Fr4HgAs2 (space group R-3m, #166), missing Hg atom | ML-r2SCAN+rVV10 with HSE06 band edges (remark: further charges may be stable) | charge-state transition level (+/0) referenced to the VBM 0.52 eV
Ag2HgSiSe3S (space group Cm, #8), missing Si atom | ML-r2SCAN+rVV10 with HSE06 band edges (remark: further charges may be stable) | charge-state transition level (+/0) referenced to the VBM 0.55 eV
SrZr(PO4)2 (space group P-1, #2), La-on-Sr substitution | ML-DFT-HSE06 (remark: further charges may be stable) | charge-state transition level (+/0) referenced to the VBM 5.04 eV
MgF2 (space group P4_2/mnm, #136), O-on-F substitution | ML-r2SCAN with HSE06 band edges (remark: further charges may be stable) | charge-state transition level (+/0) referenced to the VBM 1.36 eV
MgCdSn2As4 (space group I-4, #82), Pr-on-Cd substitution | ML-DD-RSH-CAM (remark: further charges may be stable; 4f levels left out) | charge-state transition level (+/0) referenced to the VBM 0.92 eV
ordered Cd0.5Zn0.5As2 (space group Cm, #8), antisite As on the Cd sublattice | ML-DD-RSH-CAM (remark: further charges may be stable) | charge-state transition level (+/0) referenced to the VBM 0.76 eV
Li3PO4 (space group Pmn2_1, #31), Cl-on-O substitution | ML-r2SCAN with HSE06 band edges (remark: further charges may be stable) | charge-state transition level (+/0) referenced to the VBM 5.24 eV
Bi7Nb3O18 (space group P1, #1), H at an interstitial site | ML-DD-RSH-CAM (remark: further charges may be stable) | charge-state transition level (+/0) referenced to the VBM 3.35 eV